Approximate values from a learned model for known or invented materials (not calculations)

Q: What does ML-DFT (r2SCAN) give for CaZnCdTeO6 (R3m)?
A: The ε∞ (r2SCAN) is 4.05.

Q: What does ML-r²SCAN with HSE06 band edges give for Al on Si's site in Ti2Pt2SnSi (Pm) (in the growth that favours it most) (remark: further charges may be stable)?
A: The ΔHf (EF = E_VBM + Eg/2) is -0.31 eV.